README: all listed values are machine-learned estimates of what the stated method would give and should not be cited as calculations or measurements. Some random noise has been added.

With the ML-estimated DFT-r2SCAN functional, the segregation energy (negative when the best interface site is more stable than a site inside the semiconductor) for interstitial fluorine at the buried interface of Mo$_{3}$Ge-covered Si(111) (remark: an idealized interface) works out to -1.5 eV.
For reference, the ML-estimated DFT-r2SCAN dopant segregation energy for the ZrGe (FeB type)/Ge(100) interface with the P_Ge substitutional defect (remark: an idealized interface) is -1.7 eV.
In this work, the best-site segregation energy (interface minus semiconductor interior) for the hydrogen interstitial located at the Ge(110)/Sr$_{5}$Ge$_{3}$ (relaxed from COD 8101451) boundary (remark: an idealized interface) at the ML-estimated DFT-r2SCAN level is about -1.41 eV.
For a system consisting of a single oxygen interstitial placed at the TiAl-on-Ge(111) interface (remark: an idealized interface), the ML-estimated DFT-r2SCAN bulk-to-interface segregation energy is -2.2 eV.
Evaluating the segregation energy (dopant energy at the best interface site minus that inside the semiconductor) for boron occupying one Ge site at the Ru$_{2}$Si (Co2Si type)/Ge(110) interface (remark: an idealized interface) with ML-estimated DFT-r2SCAN gives -0.7 eV.
Based on ML-estimated DFT-r2SCAN, the dopant segregation energy for aluminum at a site normally held by Ge at the interface that Ge(100) forms with HfGe$_{2}$ (C49) (remark: an idealized interface) is estimated at about -0.8 eV.
Note on the Ir/Si(100) interface with beryllium on the Si sublattice (remark: an idealized interface): solute segregation energy (energy with the dopant at its preferred interface site less that with it in the semiconductor) with ML-estimated DFT-r2SCAN is -2.08 eV.
Result for boron occupying one Si site at the SiGe(110) face beneath a layer of Cu (remark: an idealized interface), ML-estimated DFT-r2SCAN level, minimum segregation energy (interface minus semiconductor interior, at the most favourable site): about -0.59 eV.
